Q: What does ML-r²SCAN+rVV10 give for TiAl(101) on HfSiO4(101) (zircon structure)?
A: The separation between the metal and substrate slabs is 2.1 Å.

Q: What does ML-r²SCAN+rVV10 give for the interface between Tl(0001) and wurtzite-structured BeO(112̄0)?
A: The separation between the metal and substrate slabs is 3.1 Å.

Task: estimate the ML-r²SCAN+rVV10 result for CuZn(110) on Ta2C(01−11) (anti-CdI2 structure).
Answer: separation between the metal and substrate slabs 2.1 Å

Q: What does ML-r²SCAN+rVV10 give for the interface between Cd(0001) and rutile-structured IrO₂(110)?
A: The separation between the metal and substrate slabs is 1.6 Å.

Q: What does ML-r²SCAN+rVV10 give for the interface between Nb(110) and scheelite-structured BaWO₄(101)?
A: The separation between the metal and substrate slabs is 2.2 Å.

Q: What does ML-r²SCAN+rVV10 give for Pt(001) on VC(001) (rock salt structure)?
A: The separation between the metal and substrate slabs is 1.9 Å.

Q: What does ML-r²SCAN+rVV10 give for the interface between Rh(111) and fluorite-structured CaF₂(111)?
A: The separation between the metal and substrate slabs is 2.4 Å.

Task: estimate the ML-r²SCAN+rVV10 result for the interface between Ta(110) and δ-MoN-structured MoN(101̄0).
Answer: separation between the metal and substrate slabs 1.5 Å

Task: estimate the ML-r²SCAN+rVV10 result for Cu(001) on Pd-ended PdCoO2(0001) (delafossite structure).
Answer: separation between the metal and substrate slabs 2.1 Å

Q: What does ML-r²SCAN+rVV10 give for the interface between CuZn(110) and TiSi₂(001) (C49 type)?
A: The separation between the metal and substrate slabs is 1.9 Å.

Q: What does ML-r²SCAN+rVV10 give for Tl(0001) on MgTiO3(0001) (ilmenite structure)?
A: The separation between the metal and substrate slabs is 2.4 Å.

Q: What does ML-r²SCAN+rVV10 give for the interface between Pb(001) and molybdenum disilicide-structured MoSi₂(110)?
A: The separation between the metal and substrate slabs is 2.6 Å.

Task: estimate the ML-r²SCAN+rVV10 result for Ag(001) on SiC(110) (zinc blende structure).
Answer: separation between the metal and substrate slabs 2.0 Å

Q: What does ML-r²SCAN+rVV10 give for the interface between Rh(111) and litharge-structured SnO(001)?
A: The separation between the metal and substrate slabs is 2.2 Å.

Task: estimate the ML-r²SCAN+rVV10 result for Rh(001) on TaN-ended TaN(0001) (ε-TaN structure).
Answer: separation between the metal and substrate slabs 1.9 Å

Task: estimate the ML-r²SCAN+rVV10 result for the interface between Al(111) and V-terminated A15-structured V₃Si(001).
Answer: separation between the metal and substrate slabs 1.8 Å